crystal, space group, case, theory, remark, result
Ti₃Ga₂, P4/mbm, -, ML-r²SCAN, -, bulk modulus B 122 GPa
TiPt₃, Pm3̄m, -, ML-HSE, -, estimated E_g 0.0 eV
CaHg₃As₆O₁₈Br₂, P1, -, ML-HSE, -, high-frequency dielectric constant 3.4
BiNi₂TaRe₂O₁₄, P3, -, ML-r²SCAN+U, -, G 29 GPa
"interface of BiGaO₃ with AgSbO₃, strained to Ca₀.₅Pb₀.₅HfO₃ (001)", -, -, an ML model of a dielectric-dependent hybrid + SOC, this method failed a lab check, valence band offset (BiGaO₃ relative to AgSbO₃) 0.2 eV
orthorhombic SrZrO₃(101) on α-GaGeTe(0001), -, -, ML-r²SCAN+rVV10 with HSE06 band edges, -, valence band offset (SrZrO₃ relative to GaGeTe) -2.0 eV
silver orthosilicate (Ag₄SiO₄), P4₂/n, scandium substitutional on silicon (Sc_Si), ML-r²SCAN with HSE06 band edges, further charges may be stable, ε(0/-) − E_v 0.4 eV
Ni₂B(112) with an Au(001) overlayer, -, -, ML-r²SCAN+rVV10, this method failed a lab check, ideal work of separation (W_sep) 3.0 J m-2
C₄H₁₂Cl₄Te₂Zr, Cc, -, ML-r²SCAN+rVV10, -, effective hole mass 4 m0
L12 ScRh₃(111)/hexagonal Zr(0001), -, -, ML-r²SCAN+rVV10, this method failed a lab check, separation work 4.8 J m-2
NbBN glass (atomic ratio Nb:B:N = 9:23:68), -, -, ML-r²SCAN, a learned potential made the glass, formation energy E_f -0.8 eV/atom
MgHgTe2, P-4m2, at 300 K, ML-r²SCAN+rVV10, -, lattice thermal conductivity κ_pure of isotopically pure material 1.2 W/(m·K)
Au(001) on Ca-ended CaTiO3(010) (orthorhombic perovskite structure), -, -, ML-r²SCAN+rVV10, this method failed a lab check, ideal work of separation (W_sep) 0.8 J m-2
Mg₂Nb₂O₇(1 1 1) surface, C2/m, -, ML-r²SCAN, -, VBM depth below vacuum 7.5 eV
CuMgVO4, Cmcm, "Si on O's site, in the growth that favours it most", ML-r²SCAN with HSE06 band edges, further charges may be stable, defect formation energy with E_F halfway between the VBM and CBM 7.5 eV
"thortveitite-type In₂Si₂O₇(110)/tetragonal Ga₂AsP(100) [zincblende (110)], fit 2", -, -, ML-r²SCAN+rVV10, this method failed a lab check, separation work 1.0 J m-2